Estimates from a network trained on simulations for real and hypothetical materials

[ML-r²SCAN] Y2S3 (space group P-3c1), temperature: 300: κL (avg., isotopically pure, 300 K, r2SCAN-BTE) = 4 W/(m·K)
[ML-r²SCAN] LiCaAs (lithium calcium arsenide) (space group #129), at 300 K: lattice thermal conductivity without isotope scattering = 6 W/(m·K)
[ML-r²SCAN] Ba₃GeO₄ (space group #62), at 300 K: lattice thermal conductivity without isotope scattering = 1.1 W/(m·K)
[ML-r2SCAN+rVV10] Ag₃PS₄ (space group #121), at 300 K: lattice thermal conductivity without isotope scattering = 0.4 W/(m·K)